Calculated results with some random noise added

At the approximate HSE06 level, one F atom in place of a host O atom next to substitutional Ga on the Al site in θ-Al2O3 shows a position of the +1/-1 level above the VBM of 5.13 eV.

At the approximate HSE06 level, the Zn_Al-H_i pair in wurtzite AlN shows a ε(+1/0) above the valence band maximum of -0.14 eV.

At the approximate HSE06 level, an extra H atom between lattice sites next to one F atom in place of a host O atom in rock-salt MgO shows a ε(+2/0) above the valence band maximum of 3.75 eV.

At the approximate HSE06 level, La on Hf's site next to Nb on Hf's site in baddeleyite-type HfO2 shows a +1/0 level, VBM-referenced of 0.31 eV.

At the approximate HSE06 level, Ga on Sn's site next to Ga on Sn's site in tetragonal rutile SnO2 shows a ε(-1/-2) − E_V of 1.94 eV.

At the approximate HSE06 level, the F-on-O substitution in the first coordination shell of a single P atom replacing Si in quartz (SiO2) (space group P3221) (remark: F_O–P_Si(+2) may not be converged) shows an energy of the +2/0 transition above the valence band top of 2.99 eV.

According to approximate HSE06, a S_O substitution beside Fe replacing a Ga atom in β-Ga2O3 (space group C2/m) (remark: Fe_Ga–S_O(+5) may not be converged; Fe_Ga–S_O(+4) may not be converged; the host may rearrange around Fe_Ga–S_O(+5)) has a ε(+5/+4) referenced to the valence band edge of 0.98 eV.

According to approximate HSE06, In on Ga's site next to Li on Ga's site in wurtzite GaN has a position of the 0/-1 level above the VBM of 0.49 eV.